Compound & Space group & Functional & B [GPa] \\
\hline
ScNi2O2 & I4/mmm & ML-r²SCAN & 155 \\
K3AgW2F13 & P2_1/c & ML-r2SCAN+U & 23 \\
Ba2RhAl2 & Immm & ML-r²SCAN & 30 \\
TiMoMnRu & P4mm & ML-r²SCAN & 182 \\
Ba3Al10GeO20 & C2/m & ML-r²SCAN & 133 \\
Ti3Hf3B4 & F-43m & ML-r²SCAN & 162 \\
LiIn5S8 & C2 & ML-r²SCAN & 35 \\
LaCoP2 & P4/nmm & ML-r²SCAN & 101 \\
C16H12Hf2Se4PbS & P-1 & ML-r2SCAN+rVV10 & 18 \\
Y2MgMnO6 & P2_1/c & ML-r2SCAN+U & 178 \\
Zr9Sc4Cr6Ge28 & P6/mmm & ML-r²SCAN & 105 \\
Y12SnGe4Se28 & P1 & ML-r²SCAN & 53 \\